Surrogate-model predictions

Formula; System; Theory; Remark; Result
monoclinic gallium oxide; nearest-neighbor Li_Ga–O_i pair; surrogate HSE06; shallow levels aren't counted; transition level ε(2+/1+) measured from the VBM 0.85 eV
c-boron nitride; nearest-neighbor Mg_B–Li_i pair; estimated HSE06; shallow levels aren't counted; transition level ε(1+/0) measured from the VBM 0.18 eV